Approximate values from a learned model for possibly hypothetical materials (not first-principles results).

ML-r2SCAN+rVV10 run on NiInS4 (space group Cmmm) finished: lattice vibrational free energy at 200 K = 22 meV per atom
ML-r²SCAN run on ErSn2Al4 (space group I4/mmm) finished: 650 nm reflectance = 69 %
ML-r²SCAN run on Cs2TeO4 (space group Fddd) finished: band gap Eg neglecting spin-orbit coupling (r2SCAN) = 3.7 eV
ML-r2SCAN+rVV10 run on Ba2AgB (space group R3m) finished: solar energy absorption of an opaque layer = 44 %
ML-r²SCAN run on Sr5TiZn2 (space group Pbam) finished: ε″ (interband, 0.75 eV) = 42
ML-r²SCAN run on Zr12ScIn3N8 (space group R3m) finished: ε″ (interband, 5 eV) = 7.6
ML-r²SCAN run on LaFe10Ga3C (space group Fmm2) finished: maximum local moment m_max = 2.7 μ_B
ML-PBEsol+U run on TiSnO4 (space group P4mm) finished: hydrostatic charge coefficient dh (absolute value) = 1.5 pC/N
ML-r²SCAN run on Cs2Si3AsAu2O11 (space group P-1) finished: predicted minimum direct energy gap = 1.4 eV
ML-HSE run on Cu2CdSnSe3S (space group Cm), H on S's site (remark: further charges may be stable) finished: charge-state transition level (0/+) under the CBM = 0.0 eV
ML-r2SCAN+rVV10 shifted to the HSE06 gap run on S12H8Cl2N4Pd (space group P2_1/c) finished: predicted E_onset − Eg = 0.13 eV
ML-r²SCAN run on PbPt2 (space group I4/mcm) finished: calculated density = 17 g/cm³
ML-r²SCAN run on ZnH2P3 (space group Cc) finished: highest electromechanical coupling constant K² (thickness mode) = 0.5 %
ML-r²SCAN run on Sr2CaV3O11 (space group P2_1/c), T/K = 300 finished: upper cut-off frequency enclosing 50% of the integrated spectral thermal conductivity κ(ω) = 46 cm-1
ML-r²SCAN run on SrCo2N2 (space group I4_1/amd) finished: cell volume per atom = 14 A^3/atom
ML-r2SCAN+U and HSE06 run on NiCoGaF6 (space group P312) finished: highest electromechanical coupling k² in the thickness-shear mode = 0 %
ML-r²SCAN run on Al3Sn3B3Pd22 (space group Fm-3m) finished: ε″ (interband, 2 eV) = 23
ML-r2SCAN+rVV10 run on Ce6TiInTe18 (space group Cm) finished: maximum local moment m_max = 0.9 μ_B
ML-r2SCAN+U run on H2Cd3(SeO3)2(SeO4)2 (space group P2_1) finished: net magnetization = 0.00 μB/atom
ML-r²SCAN run on Li2Hg(CO3)2 (space group R-3) finished: energy of the next conduction band above the lowest one = 3.4 eV
ML-r2SCAN+U run on Ga4O3F5 (space group Pc) finished: predicted minimum direct energy gap = 2.5 eV
ML-r2SCAN+rVV10 run on Tl2Ca2Te3 (space group R-3m), T/K = 300 finished: median vg of heat-carrying phonons = 1.3 km s⁻¹
ML-r²SCAN run on Mg3AlGa (space group P2_1/m) finished: solar energy absorption of an opaque layer = 16 %
ML-r²SCAN run on LaPdPtSb2 (space group P4/nmm) finished: ε″ (interband, 1.5 eV) = 16